ML-r²SCAN+rVV10 predicts that LaCuSe2 [P2/m] has a tensile modulus of 69 GPa.